Every entry in this file is a machine-learned estimate of what the listed functional would return, not a calculated or measured result. Some random noise has been added.

For reference, the ML-DFT-HSE06 association energy for neutral defects (positive = bound) for the chlorine–boron complex (Cl_O–B_i) in A-lanthanum(III) oxide is about 1.4 eV.
Our ML-DFT-HSE06 estimate of the pairing energy (isolated neutral defects minus neutral pair, positive if bound) for ML MoS<sub>2</sub> containing substitutional selenium on the S site and the scandium-on-Mo substitution as nearest neighbours is about 0.60 eV.
ML-DFT-r2SCAN predicts the relaxed work of adhesion for Cu (111) on rutile-type MgF<sub>2</sub> (100) with boron at 9.5 atoms per nm² trapped beneath the film (remark: not checked against measurements) to be 0.10 J m-2.
In the case of a layer of Cr (110) on a substrate of CrB-type YSi (111) with nitrogen at a coverage of 0.12 ML sandwiched between them (remark: not checked against measurements), the relaxed work of adhesion from ML-DFT-r2SCAN is 3.1 J m-2.
We consider interstitial Nb next to interstitial Nb in diamond-cubic Ge (Fd-3m), for which the ML-DFT-HSE06 E_bind (positive = bound) for neutral defects is about 2.2 eV.
Note on a single silver interstitial at the plane of contact between Al (fcc) and Si (110) (remark: an idealized interface): segregation energy with ML-DFT-r2SCAN is about -2.8 eV.
ML-DFT-HSE06 predicts the binding energy (positive if they attract) (between neutral defects) for the Cu_Ge–La_Ge center in zinc-blende Si₀.₅Ge₀.₅ (an ordered alloy) to be 1.67 eV.
With the ML-DFT-HSE06 functional, the binding energy E_b (neutral pair from neutral constituents, positive means attraction) for the (Hf_Al + H_As) complex in aluminum arsenide works out to 2.0 eV.
ML-DFT-r2SCAN predicts the segregation energy per atom (most stable interface position minus a position inside the semiconductor) for the beryllium-on-Si substitution located at the Si (111)/TiCu<sub>2</sub>Al boundary (remark: an idealized interface) to be -2.2 eV.
With exchange and correlation described by ML-DFT-HSE06, the binding energy for neutral defects (energy released on pairing) for silicon-site carbon paired with silicon-site platinum (CSi–PtSi) in zinc-blende SiGe (an ordered alloy) is 0.1 eV.
If you need the segregation energy (minimum dopant energy over interface sites minus its energy within the semiconductor) for an interstitial boron atom at the interface between Er<sub>5</sub>Si<sub>3</sub> and Si (001) (remark: an idealized interface), ML-DFT-r2SCAN gives about -4.0 eV.
The short answer is that the ML-DFT-HSE06 binding energy (positive if they attract) (between neutral defects) for the Ni(i)–Sc(i) complex in tetragonal hafnium orthosilicate (HfSiO4) (I41/amd) is 1.1 eV.
Method: ML-DFT-HSE06; property: binding energy (positive if they attract) (between neutral defects); structure: interstitial Al next to interstitial B in theta-Al2O3 (C2/m); value: 1.21 eV.
The ML-DFT-HSE06 prediction for the binding energy of the complex (neutral defects, positive = bound) of a chlorine dopant on an oxygen site paired with interstitial chromium in rutile SnO2 (P4_2/mnm, #136) is about -0.2 eV.
For reference, the ML-r2SCAN+rVV10 relaxed separation energy per unit area for the Al<sub>3</sub>Sc (111)/Zr-terminated aluminium diboride-type ZrB<sub>2</sub> (0001) stack with boron at 0.44 monolayer coverage between the layers (remark: this method has passed no lab check, and failed one on pairs that react) is 3.6 J m-2.
We consider W(i)–Au(i) in fluorite CeO2, for which the ML-DFT-HSE06 binding energy (> 0 is attractive) for neutral pair from neutral constituents is 1.63 eV.
